Machine-learning estimates, not calculations

{"compound": "distorted antiperovskite Ca₃AsN(100) covered by trigonal SiTe₂(0001)", "method": "ML-predicted r²SCAN+rVV10", "remark": "this method failed a lab check: work of separation", "work of separation [J m⁻²]": 0.87}
{"compound": "γ-Li₃PO₄(100) covered by orthorhombic K₂S₃(110)", "method": "ML-predicted r²SCAN+rVV10", "work of separation [J m⁻²]": 0.32}
{"compound": "rhombohedral B₁₃C₂(0001) covered by face-centered cubic Au(111)", "method": "ML-predicted r²SCAN+rVV10", "work of separation [J m⁻²]": 2.64}
{"compound": "cubic MnSe(100) covered by B3 BeTe(100)", "method": "ML-predicted r²SCAN+rVV10", "work of separation [J m⁻²]": 0.97}
{"compound": "monoclinic As₂Te₃(100) covered by tetragonal KAlF₄(102)", "method": "ML-predicted r²SCAN+rVV10", "work of separation [J m⁻²]": 0.17}
{"compound": "Fm-3m TiC(100) on C2/m TiO(201)", "method": "ML-predicted r²SCAN+rVV10", "work of separation [J m⁻²]": 3.04}
{"compound": "P-3m1 Co2AlSi2(11-20) on Fm-3m Al(111)", "method": "ML-predicted r²SCAN+rVV10", "work of separation [J m⁻²]": 2.61}
{"compound": "hexagonal MoP(101̄0) covered by tetragonal MoSi₂(110)", "method": "ML-predicted r²SCAN+rVV10", "work of separation [J m⁻²]": 2.31}
{"compound": "orthorhombic CuSe₂(010) covered by hexagonal ZrB₂(112̄0)", "method": "ML-predicted r²SCAN+rVV10", "work of separation [J m⁻²]": 1.98}
{"compound": "cubic LaH₂(111) covered by B1 LaBi(100)", "method": "ML-predicted r²SCAN+rVV10", "work of separation [J m⁻²]": 1.27}
{"compound": "orthorhombic Ca₂Ge(100) covered by CrSi2-type TaGe₂(0001)", "method": "ML-predicted r²SCAN+rVV10", "remark": "this method failed a lab check: work of separation", "work of separation [J m⁻²]": 1.49}
{"compound": "Os(0001) in contact with CaTiO₃(001) (orthorhombic perovskite structure)", "method": "ML-predicted r²SCAN+rVV10", "remark": "this method failed a lab check: a work of adhesion's change between two substrates", "work of separation [J m⁻²]": 1.51}